Ag3SbS3 (space group P212121), Cl on S's site | ML-DD-RSH-CAM (remark: further charges may be stable) | (0/-) defect level above the top of the valence band: 1.72 eV
La2ScAlO6 (space group P21/c), N on O's site | ML-r2SCAN with HSE06 band edges (remark: further charges may be stable) | (0/-) defect level above the top of the valence band: 2.05 eV
Y2ScNbO7 (space group Imma), interstitial O | ML-r2SCAN with HSE06 band edges (remark: further charges may be stable) | (0/-) defect level above the top of the valence band: 1.33 eV
B6P (boron subphosphide) (space group Cmce), silicon atom occupying a boron lattice site (SiB) | ML-DFT-HSE06 (remark: further charges may be stable) | (0/-) defect level above the top of the valence band: 3.00 eV
Au3ScO6 (space group P-1), Mn on Sc's site | ML-r2SCAN with HSE06 band edges (remark: further charges may be stable) | (0/-) defect level above the top of the valence band: 1.82 eV
MgAu2F8 (space group P21/c), fluorine self-interstitial (F_i) | ML-r2SCAN with HSE06 band edges (remark: further charges may be stable) | (0/-) defect level above the top of the valence band: 2.53 eV
InPO4 (space group Cmcm), Mg on In's site | ML-DD-RSH-CAM (remark: further charges may be stable) | (0/-) defect level above the top of the valence band: 2.19 eV
BaSr3F8 (space group Pm-3m), S on F's site | ML-r2SCAN with HSE06 band edges (remark: further charges may be stable) | (0/-) defect level above the top of the valence band: 4.82 eV
Ge(RuO3)2 (space group P21/c), oxygen vacancy (VO) | ML-DFT-HSE06 (remark: further charges may be stable) | (0/-) defect level above the top of the valence band: 1.30 eV
ordered Mg0.25Zn0.75Te (space group Amm2), antisite zinc on the tellurium sublattice (ZnTe) | ML-DFT-HSE06 (remark: further charges may be stable) | (0/-) defect level above the top of the valence band: 1.63 eV
Cd3BeSe4 (space group P-43m), antisite selenium on the cadmium sublattice (SeCd) | ML-r2SCAN+rVV10 with HSE06 band edges (remark: further charges may be stable) | (0/-) defect level above the top of the valence band: 1.72 eV
In7AlP8 (space group F-43m), O on P's site | ML-DFT-HSE06 (remark: further charges may be stable) | (0/-) defect level above the top of the valence band: 1.50 eV